Estimates for ideal, clean interfaces

P63mc AlN(10-10) on P4/mmm K2PdCl4(111) by surrogate r²SCAN+rVV10 => work of separation W_sep 0.54 J m-2
tetragonal Ta2Si(101) on a cubic LaS(100) substrate by surrogate r²SCAN+rVV10 => work of separation W_sep 2.16 J m-2
tetragonal W5Si3(100) on an orthorhombic RuSb2(101) substrate by surrogate r²SCAN+rVV10 (remark: this method failed a lab check: work of separation) => work of separation W_sep 2.55 J m-2
orthorhombic CoGe2(110) on a hexagonal SrTa4O11(10-12) substrate by surrogate r²SCAN+rVV10 (remark: this method failed a lab check: work of separation) => work of separation W_sep 1.3 J m-2
P42/mnm IrO2(100) on I4/mcm Ir3Si(101) by surrogate r²SCAN+rVV10 => work of separation W_sep 2.78 J m-2
SiC(110) [F-43m] on a tetragonal CdSnAs2(110) substrate by surrogate r²SCAN+rVV10 => work of separation W_sep 1.62 J m-2
tetragonal Nb5Si3(101) on an orthorhombic Hf3AlN(001) substrate by surrogate r²SCAN+rVV10 => work of separation W_sep 3.97 J m-2
tetragonal CuAl2(110) on a rhombohedral RbLaSe2(10-14) substrate by surrogate r²SCAN+rVV10 (remark: this method failed a lab check: work of separation) => work of separation W_sep 0.85 J m-2
rhombohedral LaCuO2(01-12) on a cubic SrSe(100) substrate by surrogate r²SCAN+rVV10 => work of separation W_sep 0.61 J m-2
cubic CoSi(100) on a stannite Cu2CdSnTe4(001) substrate by surrogate r²SCAN+rVV10 (remark: this method failed a lab check: work of separation) => work of separation W_sep 1.53 J m-2
hexagonal Hf5Si3(0001) on a L21 Co2FeAl(111) substrate by surrogate r²SCAN+rVV10 => work of separation W_sep 4.39 J m-2
tetragonal CuMnAs(100) on a tetragonal Bi2O2Se(101) substrate by surrogate r²SCAN+rVV10 (remark: this method failed a lab check: work of separation) => work of separation W_sep 1.12 J m-2
Li2O(110) with a Ru(0001) overlayer by surrogate r²SCAN+rVV10 (remark: this method failed a lab check: a work of adhesion's change between two substrates) => work of separation W_sep 1.4 J m-2
anti-ThCr2Si2-type Gd2BiO2(103) on a cubic Ar(110) substrate by surrogate r²SCAN+rVV10 (remark: this method failed a lab check: work of separation) => work of separation W_sep 0.16 J m-2
P6/mmm MgB2(10-11) on Pm-3m MgPd(111) by surrogate r²SCAN+rVV10 => work of separation W_sep 2.48 J m-2
Pm-3m YbPd(110) on C2/m TiO(001) by surrogate r²SCAN+rVV10 => work of separation W_sep 1.92 J m-2
I4/mmm WSi2(101) on Fm-3m AcH2(111) by surrogate r²SCAN+rVV10 => work of separation W_sep 1.81 J m-2
tetragonal Ti4O5(101) on a fluorite-type PrH2(111) substrate by surrogate r²SCAN+rVV10 => work of separation W_sep 2.33 J m-2
tetragonal PdHg(101) on a zircon-type TbVO4(110) substrate by surrogate r²SCAN+rVV10 (remark: this method failed a lab check: work of separation) => work of separation W_sep 0.77 J m-2
TiSi2(010) [Cmcm] on a PbFCl-type LaSF(001) substrate by surrogate r²SCAN+rVV10 (remark: this method failed a lab check: work of separation) => work of separation W_sep 1.25 J m-2
cubic MgAu(100) on a cubic TmAu(100) substrate by surrogate r²SCAN+rVV10 => work of separation W_sep 2.78 J m-2
Fm-3m HoS(100) on R-3m MgCN2(11-20) by surrogate r²SCAN+rVV10 (remark: this method failed a lab check: work of separation) => work of separation W_sep 0.81 J m-2
bct Pa(101) on a hexagonal TaSi2(10-10) substrate by surrogate r²SCAN+rVV10 => work of separation W_sep 4.19 J m-2
Fm-3m NiSi2(111) on Cmcm InBr(110) by surrogate r²SCAN+rVV10 (remark: this method failed a lab check: work of separation) => work of separation W_sep 0.58 J m-2